Machine-learning estimates, not calculations

According to ML-estimated r²SCAN+rVV10, TaN(11-20) (P-6m2)/NbGe2(0001) has an interfacial work of separation of 3.62 J/m2.